compound & theory & interface energy [J m⁻²] \\
\hline
interface between PtBi and Si(111) & ML-r2SCAN meta-GGA & -0.28 \\
PtTe on 6H-SiC(0001) & ML-r2SCAN meta-GGA & 0.75 \\
interface between TiAl and GaN(10$\bar{1}$0) & ML-r2SCAN meta-GGA & -0.27 \\
interface between PtPb$_4$ and InGaAs$_2$(001) & ML-r2SCAN meta-GGA & 0.59 \\
interface between ScAu and CdZnTe$_2$(001) & ML-r2SCAN meta-GGA & -0.02 \\
W5Si3 on Si(110), with segregated Y & ML-r2SCAN meta-GGA & 0.83 \\
interface between Al and InGaP$_2$(110) & ML-r2SCAN meta-GGA & 0.39 \\
interface between Au$_3$Cu and Ge(110) & ML-r2SCAN meta-GGA & 0.59 \\